Estimates, from a fitted model

# ML-estimated atomic volume Ω [Å³]; ML-estimated rigidity modulus [gigapascals]
P63/m Ta3S4 is 19.0, 57
monoclinic Sr<sub>3</sub>BAs<sub>3</sub> (P2<sub>1</sub>/c) is 28, 21.6
In2Bi2H16C4O7N2 is 10.8, 11.3
Ba4LiAgO8 is 16.4, 33.4
GaNi2 is 11.6, 59
H<sub>11</sub>C<sub>17</sub>Se<sub>2</sub> is 11.2, 4.27
Y<sub>2</sub>Na<sub>0.01</sub>Cu<sub>0.99</sub>Te<sub>2</sub>S<sub>2</sub>O<sub>14</sub> is 13.4, 33.3
Ima2 Sr2LaNi2GaO7 is 12.9, 66
ordered BaMg<sub>4.5</sub>Cd<sub>0.5</sub>As<sub>4</sub> is 24, 32.0
Cr<sub>2</sub>ZrSi<sub>2</sub> is 14.5, 97
Nd2AgTeO6 is 13.9, 50
Al<sub>2</sub>Cu<sub>2</sub>Sm is 17.6, 51
Sb2.96P1.04 is 27, 24.3
BeZnS<sub>2</sub> is 16.9, 46.7
Ta<sub>4</sub>CaRb<sub>2</sub>O<sub>12</sub> is 14.6, 65
In<sub>2</sub>Ba<sub>3</sub>P<sub>6</sub>O<sub>18</sub>F<sub>6</sub> is 14.0, 28.6
Si<sub>5</sub>H<sub>5</sub>N<sub>3</sub>O<sub>2</sub> is 12.3, 25.7
orthorhombic V<sub>2</sub>YB<sub>6</sub> (Immm) is 9.3, 209
CsGe<sub>4</sub>As<sub>2</sub>O<sub>16</sub> is 15.1, 31.8
ErSmO<sub>3</sub> is 14.2, 75
TbAl3Pb2O8 is 15.1, 39.4
MgNaRbSb<sub>2</sub>O<sub>7</sub> is 13.8, 43.9
RuPd<sub>6</sub>Te<sub>2</sub> is 16.2, 30.9
AlBr<sub>3</sub>Cl<sub>6</sub> is 31, 3.91
TaKH<sub>6</sub> is 11.3, 13.2
WLaHO<sub>5</sub> is 12.8, 36.7
HfAs<sub>2</sub>H<sub>2</sub>SO<sub>8</sub> is 13.3, 20.1
CoY<sub>2</sub>B<sub>6</sub> is 10.4, 161
AgHf<sub>2</sub>NaF<sub>11</sub> is 14.8, 17.1
LiMg<sub>0.97</sub>Cd<sub>0.03</sub>Sb is 24, 27.6
ZnNaF<sub>4</sub> is 12.5, 17.1
Au<sub>2</sub>CuMnF<sub>7</sub> is 14.2, 16.0